Surrogate-model predictions

compound & functional & remark & work of separation [J/m²] \\
\hline
Cmc21 Si2N2O(010) on P63/mmc BN(0001) & ML-estimated r2SCAN+rVV10 & - & 0.37 \\
Co$_{2}$B(110) on NiSb(10$\bar{1}$1) & ML-estimated r2SCAN+rVV10 & - & 3.82 \\
Fm-3m La(100) on P2/c InTaO4(110) & ML-estimated r2SCAN+rVV10 & this method failed a lab check: work of separation & 3.01 \\
PrMg(110) on SnO$_{2}$(110) & ML-estimated r2SCAN+rVV10 & this method failed a lab check: work of separation & 3.67 \\
LaSn$_{3}$(111) on WC(11$\bar{2}$0) & ML-estimated r2SCAN+rVV10 & - & 2.78 \\
TiAlN$_{2}$(110) [rock salt (100)] on Cu(110) & ML-estimated r2SCAN+rVV10 & - & 1.88 \\
Ru(0001) on hexagonal MoTe$_{2}$(0001) & ML-estimated r2SCAN+rVV10 & this method failed a lab check: work of separation & 1.59 \\
Pnma Ni2Si(100) on Fm-3m Rh2P(100) & ML-estimated r2SCAN+rVV10 & - & 4.69 \\
Sn(101) on Ti$_{2}$GaN(0001) & ML-estimated r2SCAN+rVV10 & - & 3.31 \\
MgAu(110) on As$_{2}$Te$_{3}$(201) & ML-estimated r2SCAN+rVV10 & this method failed a lab check: work of separation & 0.76 \\
R-3 Pd20Te7(01-12) on Pnma CoB(210) & ML-estimated r2SCAN+rVV10 & - & 2.63 \\
Pm-3m VTc(100) on I4/mmm SrGa4(103) & ML-estimated r2SCAN+rVV10 & - & 3.49 \\
Fm-3m Cu(100) on P63mc CdS(10-10) & ML-estimated r2SCAN+rVV10 & this method failed a lab check: work of separation & 1.41 \\
Pnma NiGe(101) on Pnma Ca2Si(011) & ML-estimated r2SCAN+rVV10 & this method failed a lab check: work of separation & 2.01 \\
P4/mmm MnPt(110) on P63/mmc La(0001) & ML-estimated r2SCAN+rVV10 & - & 3.07 \\
GaAs(100) on SnF$_{4}$(001) & ML-estimated r2SCAN+rVV10 & - & 1.03 \\